Machine-learning estimates, not calculations

NiSi (space group Pnma, orthorhombic), vacancy-assisted diffusion of substitutional In on Si sites, orthorhombic by ML-r²SCAN → migration barrier 1.84 eV
BAs (space group F-43m, cubic), vacancy-assisted diffusion of substitutional La on B sites, zinc-blende, +1 charge state by ML-r²SCAN → migration barrier 4.28 eV
C (space group Fd-3m), interstitial O next to interstitial vanadium (V, which isn't a vacancy) by surrogate HSE → binding energy Eb (positive means attraction) for Fermi level in the middle of the gap 2.37 eV
α-GaN, (Zn(Ga)–C(i)) defect complex by surrogate HSE (remark: shallow levels aren't counted) → (0/-) level relative to the valence band maximum 2.53 eV
tetragonal SrTiO3 (space group I4/mcm), In on Ti's site next to interstitial F by surrogate HSE (remark: shallow levels aren't counted) → (-/2-) level relative to the valence band maximum 0.76 eV
beta-Ga2O3, (C(Ga)–Si(Ga)) defect complex by ML-estimated HSE (remark: shallow levels aren't counted) → (2+/0) level relative to the valence band maximum 4.07 eV
fluorite CeO2, (Ca(Ce)–Sr(Ce)) defect complex by estimated HSE → binding energy Eb (positive means attraction) for neutral pair from neutral constituents 1.02 eV
zinc blende Si0.5Ge0.5, (B(Si)–Se(Ge)) defect complex, chemically ordered alloy by ML-HSE → binding energy Eb (positive means attraction) for (B(Si)-Se(Ge))[+] formed from B(Si)[-] + Se(Ge)[2+] 0.81 eV
HfO2 (space group P21/c), Te migration by the interstitial mechanism, monoclinic, charge +2 by ML-r²SCAN → migration barrier 2.37 eV
alpha-Al2O3 (space group R-3c, rhombohedral), (Sc(Al)–O(i)) defect complex by estimated HSE → binding energy Eb (positive means attraction) for Fermi level at the valence band maximum 0.46 eV
InGaZnO4 (space group P2/m, monoclinic), (La(Zn)–Si(Ga)) defect complex, chemically ordered alloy by ML-HSE → binding energy Eb (positive means attraction) for neutral pair from neutral constituents -0.13 eV
zinc blende GaAs, (Te(As)–Y(Ga)) defect complex by ML-estimated HSE → binding energy Eb (positive means attraction) for Fermi level at the conduction band minimum 0.05 eV
cubic ZnTe, (Al(Zn)–C(Te)) defect complex by ML-estimated HSE → binding energy Eb (positive means attraction) for Fermi level in the middle of the gap 1.03 eV
diamond-cubic Ge (space group Fd-3m, cubic), (Ga(Ge)–Fe(i)) defect complex by ML-estimated HSE → binding energy Eb (positive means attraction) for (Ga(Ge)-Fe(i))[0] formed from Ga(Ge)[-] + Fe(i)[+] 0.47 eV
alpha-quartz SiO2 (space group P3_221, trigonal), (F(O)–Na(i)) defect complex by ML-HSE → binding energy Eb (positive means attraction) for (F(O)-Na(i))[2+] formed from F(O)[+] + Na(i)[+] -1.07 eV
La2O3 (space group P-3m1, trigonal), interstitial Zr (Zr(i)) diffusion, hexagonal, neutral by ML-predicted HSE → migration barrier 1.13 eV
h-BN, (Ca(B)–Cu(i)) defect complex by ML-predicted HSE → binding energy Eb (positive means attraction) for Fermi level at the conduction band minimum 0.39 eV
MgO (space group Fm-3m), Sr on Mg's site next to interstitial vanadium (V, which isn't a vacancy) by ML-predicted HSE (remark: shallow levels aren't counted) → (2+/+) level's depth below the conduction band minimum 2.63 eV
rutile SnO2 (space group P42/mnm), C on Sn's site next to Sb on Sn's site by surrogate HSE → binding energy Eb (positive means attraction) for (C(Sn)-Sb(Sn))[2+] formed from C(Sn)[+] + Sb(Sn)[+] 0.01 eV
ZnS (space group F-43m, cubic), vacancy-assisted diffusion of substitutional Zr on Zn sites, zinc-blende, -2 charge state by ML-estimated HSE → migration barrier 1.73 eV
α-CaF2, (N(F)–Ta(Ca)) defect complex by ML-estimated HSE → binding energy Eb (positive means attraction) for Fermi level in the middle of the gap 3.89 eV
molybdenite (MoS2) (space group P6_3/mmc, hexagonal), (Cl(S)–Cu(i)) defect complex by ML-HSE (remark: shallow levels aren't counted) → (0/-) level relative to the valence band maximum 1.42 eV
monoclinic ZrO2, (Hf(Zr)–Zn(Zr)) defect complex by ML-predicted HSE → binding energy Eb (positive means attraction) for (Hf(Zr)-Zn(Zr))[+] formed from Hf(Zr)[0] + Zn(Zr)[+] 0.04 eV
InP (space group F-43m), Ge migration by the interstitial mechanism, zinc-blende, charge -2 by estimated r²SCAN → migration barrier 1.05 eV
rutile (TiO2), (Li(Ti)–Ni(Ti)) defect complex by surrogate HSE → binding energy Eb (positive means attraction) for Fermi level in the middle of the gap -0.36 eV
Sc2O3 (space group Ia-3, cubic), vacancy-assisted diffusion of substitutional Fe on Sc sites, bixbyite, -3 charge state by estimated r²SCAN → migration barrier 2.33 eV
LaAlO3 (space group R-3c), Fe migration by the interstitial mechanism, rhombohedral, charge +3 by surrogate r²SCAN → migration barrier 1.9 eV
bixbyite In2O3, (B(In)–C(O)) defect complex by surrogate HSE (remark: shallow levels aren't counted) → (4+/2+) level relative to the valence band maximum 2.35 eV
SiC (space group P6_3mc, hexagonal), interstitial Nb (Nb(i)) diffusion, 4H, +3 charge state by surrogate r²SCAN → migration barrier 2.6 eV
wurtzite AlN (space group P63mc), Zr on Al's site next to interstitial vanadium (V, which isn't a vacancy) by ML-HSE → binding energy Eb (positive means attraction) for neutral pair from neutral constituents 1.43 eV
Ir (space group Fm-3m, cubic), interstitial F (F(i)) diffusion, fcc by ML-r²SCAN → migration barrier 1.18 eV
Si2N2O (space group Cmc21), Te migration by the vacancy mechanism, orthorhombic, on N's site, paired with a vacancy of N, charge +2 by surrogate r²SCAN → migration barrier 4.64 eV